# Properties predicted by machine learning for possibly hypothetical materials (not simulated directly)

amorphous Si34Te42Se17S7 was studied in ML-r2SCAN+rVV10 (remark: a learned potential made the glass), where its density equals 3.84 g/cm³.
Within ML-r2SCAN+rVV10, amorphous Fe₀.₃₆B₀.₃₂H₀.₃₂ (2.530 g/cc) (remark: a learned potential made the glass) is found to have a formation energy of 0.27 eV/atom.
Within ML-r2SCAN+rVV10 with HSE06 band edges, P213 CoSi(100) on P-3m1 BaMg2Sb2(0001) (remark: this method failed a lab check) is found to have an electron barrier of 0.51 eV.
The (11-20) surface plane of InBS₃ in P6₁ (from the bulk band edges) was studied in ML-HSE06, where its ionization potential equals 7.01 eV.
Within ML-r²SCAN, LaMg₃Rh₄ in P4/mmm is found to have a resistivity at 300 K of 10.4 μΩ cm.
Ba₂CaH₆ in Cmce was studied in ML-r2SCAN+rVV10, where its formation energy equals -0.63 eV/atom.
The point defect Zr_Y in yttrium metaborate (YB₃O₆) in Ibam (under the most favorable growth conditions for the defect) was studied in ML-r2SCAN with HSE06 band edges (remark: further charges may be stable), where its formation energy with Fermi level in mid gap equals 0.81 eV.
Pr₄Ni₂₅ in P6/mmm was studied in ML-r²SCAN, where its plasma frequency equals 3.10 eV.
amorphous In55Si22S12Zn11 oxide was studied in ML-r2SCAN with HSE06's shift (remark: a learned potential made the glass; this method failed a lab check), where its estimated Tauc gap equals 3.21 eV.
Within ML-r2SCAN+rVV10, orthorhombic Ag₅SbS₄(110) with an orthorhombic LiC(101) overlayer (remark: this method failed a lab check) is found to have a work of separation of 0.46 J/m².
Within ML-r²SCAN, the La–Au antisite pair in LaAu₂ in Fd-3m (charge: 0) is found to have an energy to exchange two nearby atoms of 2.51 eV.
Within ML-r2SCAN+rVV10 with HSE06 band edges, rhombohedral GaGeTe(0001) contacted by trigonal Co₂AlSi₂(01-11) (remark: this method failed a lab check) is found to have an electron barrier of 0.35 eV.
amorphous SiO2/HfO2 with an oxide layer of 50% P and 50% Bi was studied in ML-r²SCAN (remark: a learned potential made the glass; this method failed a lab check; the HfO2 is largely crystalline), where its threshold shift equals -0.689 V.
Within ML-r2SCAN+rVV10, CdGeSe₃ in Cmm2 is found to have a shear modulus of 13.8 GPa.
Within ML-r2SCAN+rVV10, P-4m2 AlInP2(100) [zincblende (110)] on P63/mmc Ru(0001) (remark: this method failed a lab check) is found to have a work of separation of 3.09 J/m².
Fr vacancy diffusion in FrKSnS₃ in C2/m (ion charge: 2, path: the easiest) was studied in ML-HSE06 on a learned potential's paths, where its migration barrier equals 0.48 eV.